At the ML-r2SCAN with HSE06 band edges level, Mg-site Li in Mg6Se5S in C2/m (in the growth environment that most promotes this defect) (remark: further charges may be stable) shows a formation energy with the Fermi level at midgap of -0.33 eV. At the ML-r2SCAN+rVV10 level, a neutral vacancy on the Se sublattice in Ca4Sb2Se in I-42d (Se-rich conditions) shows an energy of formation of 4.97 eV. According to ML-r2SCAN with HSE06 band edges, antisite Ba on the Mg sublattice in Ba2Mg(GdO3)2 in R-3m (remark: further charges may be stable) has an ε(0/1−) − Ev of 4.57 eV. At the ML-DFT-HSE06 level, MnCl4 in P2/c shows an optical dielectric constant of 4.95. According to ML-r2SCAN+rVV10 with HSE06 band edges, P63/mmc Er(10-11) on Pnma LaRhO3(110) (remark: this method failed a lab check; 4f levels left out) has an n-type barrier height of 0.56 eV. According to ML-DFT-r2SCAN, Rb5UO6 in C2/m has a static dielectric constant ε0 of 10.7. According to ML-r2SCAN+rVV10 with HSE06 band edges, P4/mmm Ba2Nb5O9(001) on Pnma BaSi2O5(100) (remark: this method failed a lab check) has an n-type barrier height of 1.70 eV. At the ML-r2SCAN with HSE06 band edges level, Er5Ga3 on diamond(110) (remark: this method failed a lab check; 4f levels left out) shows an n-type barrier height of 4.21 eV. According to ML-HSE06 with spin–orbit coupling, the Hg0.625Cd0.375Se0.125Te0.875/Hg0.625Cd0.375S0.375Te0.625 heterojunction on Zn0.4375Cd0.5625Te(001) (remark: this method failed a lab check) has a CBO (Hg0.625Cd0.375S0.375Te0.625 − Hg0.625Cd0.375Se0.125Te0.875) of -0.12 eV. According to ML-DFT-r2SCAN, sodium hydrogen difluoride in R-3m (remark: without LO-TO splitting) has a highest-frequency Γ mode without LO–TO splitting of 1629 cm-1. At the ML-DFT-PBEsol level, Ca8Y2Sc7Ir2Au28 in P4mm shows an E_form of -0.74 eV/atom. According to ML-PBEsol+U, K2ThTi2O7 in Cmc21 (remark: without LO-TO splitting) has a highest-frequency Γ mode without LO–TO splitting of 799 cm-1.